These notes report only estimates from a machine-learned model of what the named methods would give, not calculations or measurements. Some random noise has been added.

Evaluating the defect binding energy (pair and separate parts all uncharged, positive means bound) for Ru occupying one Ge site and Cr at an interstitial site on neighbouring sites in SiGe, ordered as zinc blende (the real alloy is random) with ML-HSE06 gives about 1.64 eV.
Property: pair stabilization energy (energy saved by combining two neutral defects into a neutral complex); system: a complex of Cu occupying one Ge site and Mn at a site normally held by Ge at nearest-neighbour separation in SiGe (F-43m); ML-HSE06 value: 0.6 eV.
The ML-HSE06 data give the pair binding energy (neutral charge states, negative if unbound) for SiGe, ordered as zinc blende (the real alloy is random) containing the Fe_i defect and a single Sc atom replacing Si as nearest neighbours as 1.2 eV.
The entry for one Sr atom in place of a host Ge atom in the first coordination shell of interstitial Ta in germanium records the ML-HSE06 association energy (energy released on pairing, with all species neutral) as 2.3 eV.
Density functional theory with ML-HSE06 puts the trapping energy (energy released when the neutral cluster binds one more neutral interstitial) for the Al interstitial held at the vacancy-centred In3V cluster in Si (Fd-3m) at 2.3 eV.
Method: ML-HSE06; property: pair binding energy; structure: SiGe (F-43m) containing Cu occupying one Si site and an extra Ni atom between lattice sites as nearest neighbours (remark: all defects neutral); value: about 1.3 eV.
The trap binding energy (last interstitial only, all species neutral, positive if trapped) that ML-HSE06 assigns to Au at an interstitial site attached to a complex of one vacancy and two N on adjoining lattice sites in Si is about 3.9 eV.
The ML-HSE06 prediction for the sequential binding energy (energy with which the preformed neutral cluster holds one further neutral interstitial) of the O interstitial attached to the vacancy-dopant cluster Be3V in Ge (Fd-3m) is 3.4 eV.
Our ML-HSE06 estimate of the pairwise binding energy for a defect pair in SiGe, ordered as zinc blende (the real alloy is random) with Ag occupying one Si site next to a single Sr atom replacing Si (remark: all defects neutral) is 0.72 eV.
The binding energy (cost of moving the two defects far apart, all species neutral) for Br substituting for Si immediately neighbouring the Li_Ge substitutional defect in SiGe, ordered as zinc blende (the real alloy is random), according to ML-HSE06, is 3.15 eV.
